ML estimates for possibly hypothetical materials:

Within ML-HSE06 hybrid DFT, Pb on Bi's site in HoNiBi (F-43m) (remark: further charges may be stable; 4f levels left out) is found to have a (-/0) acceptor level above the valence band of 0.01 eV.
the InS(010)/LaScO3(111) interface was studied in ML-r2SCAN+rVV10 with HSE06 band edges, where its hole barrier from InS into LaScO3 equals 1.69 eV.
Within ML-HSE06+SOC, the In0.375Al0.1875Ga0.4375Sb/Ga0.3125Al0.6875Sb interface on AlSb(001) (remark: this method failed a lab check) is found to have a hole barrier from In0.375Al0.1875Ga0.4375Sb into Al0.6875Ga0.3125Sb of 0.32 eV.
Tl2LiSnBr5 (P213) was studied in ML-r2SCAN+rVV10, where its hole eff. mass equals 1.86 m_e.